Machine-learning estimates, not calculations

Task: estimate the estimated r2SCAN+rVV10 result for Pm-3m HoMg(110) on Pnma TiSi(001).
Answer: work of separation 2.45 J/m²

Q: What does estimated r2SCAN+rVV10 give for P-3m1 NiTe2(0001) on P21/m PbTi3O7(001) (remark: this method failed a lab check: work of separation)?
A: The work of separation is 0.46 J/m².